Provenance: each value below was estimated by a machine-learned model emulating the named method, and none was calculated or measured. Some random noise has been added.

ML-estimated r2SCAN interface segregation energy for N occupying one Si site at the buried interface of GdSi2-covered Si(100) (remark: an idealized interface): -2.7 eV.
[ML-estimated r2SCAN] The energy of segregation (dopant at the optimal interface site minus dopant in the semiconductor) for Ta0.6Si0.4O2.3 on Si(100) with the B-on-Si substitution at the interface (remark: an idealized interface; a learned potential made the glass) is -0.4 eV.
At the ML-estimated r2SCAN level, the segregation energy per atom (most stable interface position minus a position inside the semiconductor) for interstitial W at the boundary between Si(100) and a film of Ta0.6Si0.4O2.3 (remark: an idealized interface; a learned potential made the glass) is about -0.3 eV.
Evaluating the dopant segregation energy (positive if the dopant prefers the semiconductor interior to every interface site) for the C interstitial sitting between the HfIr3 film and the Si(111) surface (remark: an idealized interface) with ML-estimated r2SCAN gives -2.3 eV.
ML-estimated r2SCAN | the Mo_i defect in the interfacial region of Hf5Si3/Ge(111) (remark: an idealized interface) | segregation energy (final minus initial energy as the dopant leaves the semiconductor interior for the best interface site) | -2.89 eV
[ML-estimated r2SCAN] The best-site segregation energy (interface minus semiconductor interior) for B occupying one Si site sitting between the VGe2 film and the Si(110) surface (remark: an idealized interface) is about -0.7 eV.
For reference, the ML-estimated r2SCAN segregation energy per dopant atom for a substitutional Sb atom at the interface of YTe on Si(111) (remark: an idealized interface) is -2.22 eV.
For substitutional Te located at the Ge(111)/PdGe (MnP type) boundary (remark: an idealized interface), ML-estimated r2SCAN gives the segregation energy per dopant atom as -2.6 eV.
Question: For a single Se atom replacing Si at the buried interface of LaGe (relaxed from COD 7222537)-covered Si(111) (remark: an idealized interface), what is the best-site segregation energy (interface minus semiconductor interior) in ML-estimated r2SCAN? Answer: -2.92 eV.
The entry for a single Zr interstitial at the boundary between Si(100) and a film of NbNi3 (remark: an idealized interface) records the ML-estimated r2SCAN segregation energy per atom (most stable interface position minus a position inside the semiconductor) as about -2.18 eV.
Turning to an interstitial Mo atom at the interface of Al0.5Ca0.5O0.91N0.23 on Si3Ge(001) (remark: an idealized interface; a learned potential made the glass), the ML-estimated r2SCAN bulk-to-interface transfer energy (dopant energy at the best interface site minus that in the semiconductor) amounts to 0.0 eV.
